According to ML-r2SCAN+rVV10 with HSE06 band edges, Fe(110)/BN(110) (zinc blende type) has a Schottky barrier height for electrons of 3.08 eV.

According to ML-r2SCAN+rVV10 with HSE06 band edges, Pb(111)/cubic perovskite-type KTaO$_{3}$(110) has a Schottky barrier height for electrons of -0.48 eV.

At the ML-r2SCAN+rVV10 with HSE06 band edges level, CuPd(110)/Hf-terminated orthorhombic perovskite-type SrHfO$_{3}$(010) shows a Schottky barrier height for electrons of 2.94 eV.

At the ML-r2SCAN+rVV10 with HSE06 band edges level, Hf(0001)/calcite-type MgCO$_{3}$(10$\bar{1}$4) shows a Schottky barrier height for electrons of 2.07 eV.

At the ML-r2SCAN+rVV10 with HSE06 band edges level, RuAl(110)/scheelite-type CaMoO$_{4}$(112) shows a Schottky barrier height for electrons of 0.72 eV.

According to ML-r2SCAN+rVV10 with HSE06 band edges, Tl(0001)/pseudobrookite-type Ta$_{3}$N$_{5}$(011) has a Schottky barrier height for electrons of 0.00 eV.

According to ML-r2SCAN+rVV10 with HSE06 band edges, Ni(001)/orthorhombic perovskite-type CaTiO$_{3}$(100) has a Schottky barrier height for electrons of 0.25 eV.

At the ML-r2SCAN+rVV10 with HSE06 band edges level, Au(001)/thortveitite-type Y$_{2}$Si$_{2}$O$_{7}$(111) shows a Schottky barrier height for electrons of 3.23 eV.

According to ML-r2SCAN+rVV10 with HSE06 band edges, TiAl(101) on Li-ended LiAlO2(101) (γ-LiAlO2 structure) has a Schottky barrier height for electrons of 1.84 eV.

At the ML-r2SCAN+rVV10 with HSE06 band edges level, Ta(110) on Sr2TiO4(001) (K2NiF4 structure) shows a Schottky barrier height for electrons of -0.34 eV.

According to ML-r2SCAN+rVV10 with HSE06 band edges, TiN(001)/calcite-type CaCO$_{3}$(10$\bar{1}$4) has a Schottky barrier height for electrons of 2.23 eV.

According to ML-r2SCAN+rVV10 with HSE06 band edges, Pb(111)/Zr-terminated orthorhombic perovskite-type SrZrO$_{3}$(101) has a Schottky barrier height for electrons of 1.98 eV.

According to ML-r2SCAN+rVV10 with HSE06 band edges, TiN(001)/ZrO$_{2}$($\bar{1}$11) (baddeleyite type) has a Schottky barrier height for electrons of 0.95 eV.

According to ML-r2SCAN+rVV10 with HSE06 band edges, Co(0001)/Ti-terminated orthorhombic perovskite-type CaTiO$_{3}$(010) has a Schottky barrier height for electrons of 0.51 eV.

According to ML-r2SCAN+rVV10 with HSE06 band edges, Rh(001)/ZrO$_{2}$(101) (tetragonal zirconia type) has a Schottky barrier height for electrons of 2.27 eV.

According to ML-r2SCAN+rVV10 with HSE06 band edges, Cr(110)/orthorhombic perovskite-type SrSnO$_{3}$(001) has a Schottky barrier height for electrons of -0.25 eV.